ML-r²SCAN predicts that RbNbMo2Ge6S12 (R32) has a directionally averaged lattice thermal conductivity κl at 300 K for a monoisotopic composition (Peierls–Boltzmann equation, r2SCAN) of 2.18 W m⁻¹ K⁻¹.

ML-r²SCAN predicts that the rhodium aluminum oxide Rh2Al4O9 (Pbam) has a directionally averaged lattice thermal conductivity κl at 300 K for a monoisotopic composition (Peierls–Boltzmann equation, r2SCAN) of 29.3 W m⁻¹ K⁻¹.

ML-r²SCAN predicts that the magnesium hafnium zirconium nitride Mg2HfZrN4 (P2/m) (T = 300 K) has an isotopically pure κph of 12.1 W m⁻¹ K⁻¹.

ML-r²SCAN gives the lanthanum yttrium oxide La3YO6 (Ia-3) (T = 300 K) an isotopically pure κph of 6.2 W m⁻¹ K⁻¹.

ML-r²SCAN gives Cu2CdSiTe4 (Pmn21) (at 300 K) an isotopically pure κph of 4.0 W m⁻¹ K⁻¹.

ML-r²SCAN gives Hf3Be14B7P7N32 (Pc) (at 300 K) an isotopically pure κph of 26.9 W m⁻¹ K⁻¹.

ML-r²SCAN gives the potassium rubidium nickel sulfide KRb3Ni2S4 (P-1) (T = 300 K) an isotopically pure κph of 0.93 W m⁻¹ K⁻¹.

ML-r²SCAN gives the barium scandium phosphide Ba3Sc2P4 (Pnma) a directionally averaged lattice thermal conductivity κl at 300 K for a monoisotopic composition (Peierls–Boltzmann equation, r2SCAN) of 1.56 W m⁻¹ K⁻¹.

ML-r2SCAN+U gives the titanium vanadium oxide TiV2O7 (P2_1/c) (T = 300 K) an isotopically pure κph of 1.80 W m⁻¹ K⁻¹.

ML-r2SCAN+rVV10 predicts that CuSn2H4C2N4 (P2_1/c) (T = 300 K) has an isotopically pure κph of 1.39 W m⁻¹ K⁻¹.

ML-r²SCAN predicts that AcPdF6 (P-1) (at 300 K) has an isotopically pure κph of 2.50 W m⁻¹ K⁻¹.

ML-r²SCAN predicts that the strontium zirconium oxide Sr2ZrO4 (P4_122) has a directionally averaged lattice thermal conductivity κl at 300 K for a monoisotopic composition (Peierls–Boltzmann equation, r2SCAN) of 4.9 W m⁻¹ K⁻¹.

ML-r²SCAN gives Ag2BeSiS4 (I-42m) (temperature: 300) a directionally averaged lattice thermal conductivity κl at 300 K for a monoisotopic composition (Peierls–Boltzmann equation, r2SCAN) of 1.72 W m⁻¹ K⁻¹.

ML-r²SCAN predicts that the magnesium mercury zinc selenide Mg2HgZnSe4 (I-42m) has a directionally averaged lattice thermal conductivity κl at 300 K for a monoisotopic composition (Peierls–Boltzmann equation, r2SCAN) of 2.73 W m⁻¹ K⁻¹.

ML-r²SCAN predicts that the strontium yttrium aluminum oxide Sr2Y2Al3O9 (Cc) (temperature: 300) has a directionally averaged lattice thermal conductivity κl at 300 K for a monoisotopic composition (Peierls–Boltzmann equation, r2SCAN) of 3.3 W m⁻¹ K⁻¹.

ML-r²SCAN predicts that K2NbO3F (I4mm) (T = 300 K) has an isotopically pure κph of 3.2 W m⁻¹ K⁻¹.

ML-r²SCAN predicts that GaSH (P2_13) (temperature: 300) has a directionally averaged lattice thermal conductivity κl at 300 K for a monoisotopic composition (Peierls–Boltzmann equation, r2SCAN) of 4.1 W m⁻¹ K⁻¹.

ML-r2SCAN+rVV10 predicts that YbOCl (ytterbium oxychloride) (P4/nmm) (T = 300 K) has an isotopically pure κph of 6.8 W m⁻¹ K⁻¹.

ML-r2SCAN+rVV10 gives Ba3OTe2 (Pnma) (T = 300 K) an isotopically pure κph of 1.22 W m⁻¹ K⁻¹.

ML-r²SCAN gives Zn2GeSiN4 (P2_1) (T = 300 K) an isotopically pure κph of 52 W m⁻¹ K⁻¹.

ML-r2SCAN+rVV10 gives Sc2Ta6In2WN16 (Ia-3) (temperature: 300) a directionally averaged lattice thermal conductivity κl at 300 K for a monoisotopic composition (Peierls–Boltzmann equation, r2SCAN) of 4.1 W m⁻¹ K⁻¹.

ML-r²SCAN gives C6H13O3P (P21/m) (temperature: 300) a directionally averaged lattice thermal conductivity κl at 300 K for a monoisotopic composition (Peierls–Boltzmann equation, r2SCAN) of 1.41 W m⁻¹ K⁻¹.

ML-r²SCAN predicts that 1111-type CaFeAsF (T = 300 K) has an isotopically pure κph of 7.2 W m⁻¹ K⁻¹.

ML-r2SCAN+rVV10 predicts that the barium titanium arsenide Ba4TiAs4 (P-43n) (temperature: 300) has a directionally averaged lattice thermal conductivity κl at 300 K for a monoisotopic composition (Peierls–Boltzmann equation, r2SCAN) of 1.30 W m⁻¹ K⁻¹.

ML-r²SCAN predicts that MgSc2TeO6 (C2/c) (T = 300 K) has an isotopically pure κph of 6.1 W m⁻¹ K⁻¹.

ML-r²SCAN gives Zn4Se3O (R3m) (at 300 K) an isotopically pure κph of 8.3 W m⁻¹ K⁻¹.

ML-r²SCAN gives SmLu2Zn2PO5 (C2/c) (T = 300 K) an isotopically pure κph of 3.9 W m⁻¹ K⁻¹.

ML-r²SCAN gives the cadmium palladium fluoride CdPdF6 (R-3) (T = 300 K) an isotopically pure κph of 2.93 W m⁻¹ K⁻¹.

ML-r²SCAN predicts that the iron scandium oxide FeSc3O6 (C2) (T = 300 K) has an isotopically pure κph of 11.4 W m⁻¹ K⁻¹.

ML-r²SCAN predicts that ordered Sn0.25Si0.75C (I-42m) (temperature: 300) has a directionally averaged lattice thermal conductivity κl at 300 K for a monoisotopic composition (Peierls–Boltzmann equation, r2SCAN) of 133 W m⁻¹ K⁻¹.

ML-r²SCAN predicts that LiLuO2 (P21/c) has a directionally averaged lattice thermal conductivity κl at 300 K for a monoisotopic composition (Peierls–Boltzmann equation, r2SCAN) of 6.6 W m⁻¹ K⁻¹.

ML-r2SCAN+U gives BaMnLuF7 (C2/c) (at 300 K) an isotopically pure κph of 1.17 W m⁻¹ K⁻¹.